README: all listed values are machine-learned estimates of what the stated method would give and should not be cited as calculations or measurements. Some random noise has been added.

Next is the zinc interstitial at the interface of ScPt3 on Si(111) (remark: an idealized interface), where surrogate DFT (r2SCAN) puts the interface segregation energy at -2.5 eV.
With exchange and correlation described by surrogate hybrid DFT (HSE06), the E$_{bind}$ for neutral defects (energy released on pairing) for the O-Pt pair ($\mathrm{O_{i}}$–$\mathrm{Pt_{i}}$) in B4 ZnO is about 2.4 eV.
For nitrogen on the Ge sublattice at the boundary between Ge(001) and a film of ScSi (remark: an idealized interface), the surrogate DFT (r2SCAN) solute segregation energy (energy with the dopant at its preferred interface site less that with it in the semiconductor) is -3.8 eV.
Evaluating the pair binding energy for neutral pair from neutral constituents (positive = bound) for Si at a substitutional site next to Cr at a substitutional site in Ge with surrogate hybrid DFT (HSE06) gives about 0.3 eV.
Surrogate DFT (r2SCAN) | boron at an interstitial site at the CoSi2/Si(111) interface (remark: an idealized interface) | dopant segregation energy (positive if the dopant prefers the semiconductor interior to every interface site) | about -3.12 eV
